README: all listed values are machine-learned estimates of what the stated method would give and should not be cited as calculations or measurements. Some random noise has been added.

System: an interstitial Sc atom at the interface of Sc on SiGe(110) (remark: an idealized interface); functional: ML-estimated r2SCAN; best-site segregation energy (interface minus semiconductor interior): about -2.5 eV.
If ML-estimated HSE06 is used for a single Ti vacancy and one Ga atom in place of a host Sr atom side by side in SrTiO3, the resulting pair dissociation energy (energy needed to split the neutral pair into isolated neutral defects) is 5.4 eV.
For the interfacial work of separation (both surfaces relaxed, impurity retained by the one that binds it more strongly) of the Cr(110)/MgO(110) (rock salt structure) boundary decorated with 8.0e14 atoms/cm² of H (remark: this method failed a lab check: a work of adhesion's change between two substrates), ML-estimated r2SCAN+rVV10 yields 1.69 J/m2.
We report the ML-estimated HSE06 incremental interstitial binding energy for Si containing B at an interstitial site attached to a vacancy whose nearest neighbours include two P (remark: all defects neutral) as 5.8 eV.
Question: For the nearest-neighbour configuration of Te on the N sublattice and a single Se atom replacing N in β-Si3N4 (remark: all defects neutral), what is the pairwise binding energy in ML-estimated HSE06? Answer: 0.8 eV.
With exchange and correlation described by ML-estimated HSE06, the pair binding energy for the nearest-neighbour pair of one Cu atom in place of a host Mo atom and the Sb_Mo substitutional defect in bulk 2H-MoS2 (remark: all defects neutral) is 0.6 eV.
The ML-estimated HSE06 functional places the interstitial detachment energy (cost of moving the added interstitial far from the cluster, all species neutral) for the Ru_i defect held at the Te2V complex in germanium at 2.24 eV.
The table lists the ML-estimated r2SCAN segregation energy (negative when the best interface site is more stable than a site inside the semiconductor) for Ru at an interstitial site at the interface that Si(110) forms with TiAl2 (remark: an idealized interface) as about -1.9 eV.
Turning to Si (Fd-3m) with a single Zn interstitial sitting right next to interstitial Li, the ML-estimated HSE06 neutral-state binding energy amounts to 0.8 eV.
For the pairing energy (isolated neutral defects minus neutral pair, positive if bound) for ZnTe (F-43m) containing a single P atom replacing Zn and one Mn atom in an interstitial position as nearest neighbours, the ML-estimated HSE06 value is 2.4 eV.
We consider the Be-on-Si substitution adjacent to one Co atom in place of a host Si atom in Si, for which the ML-estimated HSE06 neutral-pair binding energy is 0.66 eV.
The ML-estimated r2SCAN result for the dopant segregation energy of interstitial Hf at the interface that Ge(001) forms with amorphous La0.6Al0.4O1.5 (remark: an idealized interface; a learned potential made the glass) is about -6.5 eV.
We report the ML-estimated r2SCAN bulk-to-interface transfer energy (dopant energy at the best interface site minus that in the semiconductor) for Mn at an interstitial site at the interface of Si(110) with an overlayer of Cu (remark: an idealized interface) as -1.31 eV.
Within the ML-estimated r2SCAN approximation, the best-site segregation energy for a single W interstitial in the interfacial region of amorphous Zr0.9Al0.1O1.95/Si(001) (remark: an idealized interface; a learned potential made the glass) takes the value -0.1 eV.
